Machine-learning estimates, not calculations

Task: estimate the ML-hybrid DFT (HSE06) result for a P–Li defect pair ($\mathrm{P_{Ga}}$–$\mathrm{Li_{i}}$) in GaN (remark: shallow levels aren't counted).
Answer: transition level above valence band (+3/+1) 2.27 eV

Q: What does surrogate hybrid DFT (HSE06) give for a Cr–Mg defect pair ($\mathrm{Cr_{Si}}$–$\mathrm{Mg_{Si}}$) in zinc-blende SiGe (modeled as an ordered alloy)?
A: The binding energy (positive if they attract) (Cr_Si(0) + Mg_Si(0) → Cr_Si–Mg_Si(0)) is 0.47 eV.

Task: estimate the surrogate hybrid DFT (HSE06) result for interstitial Na next to interstitial Ni in diamond cubic Si (Fd-3m).
Answer: binding energy (positive if they attract) (between neutral defects) 0.06 eV

Task: estimate the ML-hybrid DFT (HSE06) result for Be on Hf's site next to Fe on Hf's site in HfO2 (Pca21).
Answer: binding energy (positive if they attract) (Be_Hf(+1) + Fe_Hf(+1) → Be_Hf–Fe_Hf(+2)) 0.55 eV